Surrogate-model predictions

Calculations on a nearest-neighbor pair of a Sn atom occupying an Al site and a S atom occupying an O site in corundum (Al2O3) with ML-estimated HSE06 yield a binding energy associated with S_O(+2) + Sn_Al(+1) → S_O–Sn_Al(+3) of -0.57 eV. With estimated HSE06, we obtain for the first-neighbour pair formed by Sn on the C sublattice and Ga occupying one Si site in 4H-SiC an energy lowering upon pairing, Ga_Si(-1) + Sn_C(+1) → Ga_Si–Sn_C(0) of 0.8 eV. With ML-HSE06, we obtain for a nearest-neighbor pair of a Br atom occupying an O site and As on the Si site in α-quartz SiO2 (space group P3221) a binding energy (positive if they attract) (As_Si(-1) + Br_O(-1) → As_Si–Br_O(-2)) of 0.48 eV. Calculations on a Co interstitial next to a Cr atom at an interstitial site in polar orthorhombic HfO2 with ML-estimated HSE06 yield a binding energy (positive if they attract) (Co_i(0) + Cr_i(0) → Co_i–Cr_i(0)) of 0.55 eV.